Estimates for ideal, clean interfaces

| Crystal | Method | Interface separation energy [J m-2] |
|---|---|---|
| A15 Nb3Te(111)/C15 NdPt2(100) stack | ML-estimated r2SCAN+rVV10 | 3.59 |